Approximate values from a learned model (not first-principles results).

We ran ML-r2SCAN+U on CsNaPuF6 in P-31c and found that its E_form is -3.52 eV per atom.
We ran ML-r2SCAN+U+rVV10, with HSE06's ε∞ on HfGeO₄ (hafnium germanate) in Pbca and found that its static dielectric constant is 15.3.
When ZrGeTeSe glass (atomic ratio Zr:Ge:Te:Se = 28:26:15:31) is calculated with ML-r2SCAN+rVV10 (remark: a learned potential made the glass), the modulus of elasticity is 46.2 GPa.
We ran ML-r2SCAN on Cu2GeSeS2 in Imm2 and found that its optical permittivity ε_opt is 11.6.
When substitutional fluorine on the tellurium site in IrSbTe in P2₁3 is calculated with ML-HSE06 (remark: further charges may be stable), the (1+/0) thermodynamic transition level above the valence band edge is 1.08 eV.
When the (100) surface plane of BaTe₃O₈ in C2/c (from the bulk band edges) is calculated with ML-r2SCAN, the valence band maximum below the vacuum level is 5.79 eV.
When single-layer BiOCl contacted by Au (100) is calculated with ML-r2SCAN+rVV10 with HSE06 band edges (remark: this method failed a lab check), the n-type Schottky barrier height is 0.00 eV.
When Tl(0001) on LaAlO3(10−14) (rhombohedral perovskite structure) is calculated with ML-r2SCAN+rVV10 (remark: this method failed a lab check), the interfacial cleavage energy is 0.54 J/m2.
When Sn₂TaHf₄Ca₃₁O₄₂ in P-1 is calculated with ML-r2SCAN, the r2SCAN-calculated ε_inf is 4.13.
When Tl₄In₄BH₄I₇ in Pm is calculated with ML-HSE06, the predicted VBM–CBM gap is 1.67 eV.
When the (01-12) surface plane of NpNaMg₃S₆ in R-3c (from the bulk band edges) is calculated with ML-HSE06, the valence band maximum below the vacuum level is 6.16 eV.
When Pa₂CaCO₄ in R-3m is calculated with ML-r2SCAN (remark: without LO-TO splitting), the top zone-centre optical mode is 683 cm^-1.
We ran an ML model of a dielectric-dependent hybrid + spin-orbit coupling on PbHfO₃/Ca₀.₅Pb₀.₅ZrO₃ on NdScO₃(001) (remark: this method failed a lab check) and found that its electron barrier from PbHfO₃ into Ca₀.₅Pb₀.₅ZrO₃ is 1.33 eV.
We ran ML-r2SCAN on a neutral vacant calcium site in Ag₂CaSiS₄ in I-42m (Ca-rich regime) and found that its E_f is 4.86 eV.
We ran ML-r2SCAN+rVV10 on Hf₂₈.₂La₇B₃.₉O₃₇.₁N₂₃.₇ glass (remark: a learned potential made the glass) and found that its formation energy is -2.84 eV per atom.
We ran ML-r2SCAN with HSE06 band edges on substitutional nitrogen on the oxygen site in BiIn₇O₁₂ in P-1 (remark: further charges may be stable) and found that its (0/1-) thermodynamic transition level above the valence band edge is 0.83 eV.
When Al₃CoSc in Pnma is calculated with ML-r2SCAN, the E_form is -0.46 eV per atom.
When a vacant sulfur site in cubic zirconium oxysulfide is calculated with ML-HSE06 (remark: further charges may be stable), the (1+/0) thermodynamic transition level above the valence band edge is 2.68 eV.
We ran ML-r2SCAN+rVV10 with HSE06 band edges on single-layer HfSe₂ contacted by Re (10-10) (remark: this method failed a lab check) and found that its n-type Schottky barrier height is 0.34 eV.
We ran an ML model of a dielectric-dependent hybrid + spin-orbit coupling on KTa₀.₂₅Sb₀.₇₅O₃/YAlO₃ on NdGaO₃(001) (remark: this method failed a lab check) and found that its electron barrier from KTa₀.₂₅Sb₀.₇₅O₃ into YAlO₃ is 3.87 eV.
When Ca2Pt7 in P-31m is calculated with ML-r2SCAN, the plasma energy is 3.67 eV.
We ran ML-r2SCAN+U on PdNi₃V₆Sr₂O₁₆ in Imma and found that its effective mass (holes) is 5.4 m₀.
We ran ML-r2SCAN on Li3Y3Cu2P6Pt4 in P-3m1 and found that its bulk modulus B0 is 116 GPa.
We ran ML-r2SCAN+rVV10 with HSE06 band edges on R3m GeTe(11-20) on P63/mmc MoSe2(0001), fit 2 and found that its hole barrier from GeTe into MoSe₂ is 0.58 eV.
When UK₃O₂F₅ in I4₁/a is calculated with ML-r2SCAN, the static dielectric constant is 6.6.
We ran ML-r2SCAN+U and HSE06 on TcMnO₄Cl in C2/m and found that its optical permittivity ε_opt is 3.49.
We ran ML-HSE06 on a vacant oxygen site in Zr₃SiO₈ in I-42m (remark: further charges may be stable) and found that its (0/1-) thermodynamic transition level above the valence band edge is 5.12 eV.
When Bi₃InCu₄Ca₂ in P-4m2 is calculated with ML-HSE06, the predicted VBM–CBM gap is 0.00 eV.
When Sc₆BeBr₁₀ in P-1 is calculated with ML-r2SCAN+rVV10 and PBEsol+U, the static dielectric constant is 10.2.
We ran ML-HSE06 + spin-orbit coupling on In₀.₅Ga₀.₅As₀.₅P₀.₅/In₀.₀₆₂₅Al₀.₉₃₇₅As₀.₀₆₂₅Sb₀.₉₃₇₅ on InP(001) (remark: this method failed a lab check) and found that its electron barrier from In₀.₅Ga₀.₅As₀.₅P₀.₅ into In₀.₀₆₂₅Al₀.₉₃₇₅As₀.₀₆₂₅Sb₀.₉₃₇₅ is 0.61 eV.
We ran ML-r2SCAN+rVV10 on InSbTeSe glass (atomic ratio In:Sb:Te:Se = 11:5:43:41) (remark: a learned potential made the glass) and found that its modulus of elasticity is 21.3 GPa.
When Ag in dilute solid solution in Rh (metallic rhodium) in Fm-3m is calculated with ML-r2SCAN, the E_sol relative to the pure solute element is 1.13 eV.